Estimated by a model fitted to DFT

{"formula": "monoclinic HfO2", "sg": "P21/c", "case": "substitutional copper on the hafnium sublattice paired with an yttrium atom occupying a hafnium site", "xc": "ML-predicted HSE06", "remark": "shallow levels aren't counted", "-2/-3 charge-state transition energy above the VBM [eV]": 2.32}
{"formula": "LaAlO3", "case": "Si_int carrying total charge +4, rhombohedral", "xc": "estimated r2SCAN", "hopping barrier for long-range diffusion [eV]": 2.29}